# Predictions of a model fitted to DFT (not first-principles results)

ML-r²SCAN+rVV10 with HSE06 band edges gives ZrO2(111) (Fm-3m)/AgCd2GaS4(110) (Pmn21) a valence offset (film less substrate) of -1.7 eV.
ML-HSE06 + spin-orbit coupling gives Si0.625Ge0.34375Sn0.03125/Si0.25Ge0.75 on Ge(110) (remark: this method failed a lab check) a hole barrier from the first layer into the second of -0.2 eV.